Predictions of a model fitted to DFT for real and hypothetical materials (not simulated directly).

At the ML-DFT-r2SCAN level, intermetallic Zn₂Cu₂Ir₃Pd₃ (Cmmm) shows an estimated band gap of 0.0 eV.
At the ML-r²SCAN+rVV10 with HSE06 band edges level, a film of Pb(111) on LiYF₄(112) (scheelite type) shows an electron barrier of 3.7 eV.
At the ML-DFT-r2SCAN level, Ca2MgTeH6 (C2/m) shows an electron effective mass of 0.6 electron masses.
At the ML-r²SCAN+rVV10 level, the Td-MoTe₂/SnS monolayer junction shows a unrelaxed work of separation of 0.3 J/m².
According to ML-DFT-r2SCAN, the actinium zirconium sulfide Ac₆Zr₃S₂ (C2/m) has a bulk modulus of 38 GPa.
At the ML-DFT-r2SCAN level, intermetallic ZnPt₁₂ (R-3) shows a formation energy of -0.1 eV per atom.
At the ML-DFT-r2SCAN level, Ni5 Si3 V13 Zn1 (Pmmm) shows a bulk modulus of 191 GPa.
According to ML-DFT-r2SCAN, ordered LiHg₀.₅Zn₀.₅As (P-1) has an electronic permittivity by r2SCAN of 14.
At the ML-r²SCAN+rVV10 level, the promethium tantalum bromide PmTaBr₈ (P2) shows an electron effective mass of 3 electron masses.
At the ML-r²SCAN with hybrid band edges level, the a-Al₀.₆Tb₀.₄O₀.₉₁N₀.₃₉–4H-SiC interface (remark: a learned potential made the glass; this method failed a lab check; 4f levels left out) shows an electron barrier of 0.4 eV.
At the ML-r²SCAN+rVV10 level, a (121) slab of potassium vanadium chloride KVCl₆ (I-4) shows an ionization energy of 7.6 eV.
At the ML-r²SCAN with HSE06 band edges level, Co₂P on top of InGaP₂(001) (remark: this method failed a lab check) shows an electron barrier of 0.8 eV.
According to ML-r²SCAN+rVV10, melt-quenched amorphous Ge₀.₅₆Se₀.₂₃Zn₀.₂₁ (remark: a learned potential made the glass) has a density of 5.2 g/cm³.
At the ML-r²SCAN+rVV10 level, amorphous Zn44S33Si23 oxide (remark: a learned potential made the glass) shows a density of 3.5 g/cm³.
According to an ML model of a dielectric-dependent hybrid + SOC, the interface of β-(AlₓGa₁₋ₓ)₂O₃ (x = 0.75) with β-Al₁.₂₅In₀.₂₅Ga₀.₅O₃ (substrate: β-AlIn₀.₅Ga₀.₅O₃(−201)) (remark: this method failed a lab check) has an electron barrier from the first layer into the second of -0.4 eV.
According to ML-DFT-HSE06, I1 P1 Sr2 (R-3m) has an electronic permittivity of 5.0.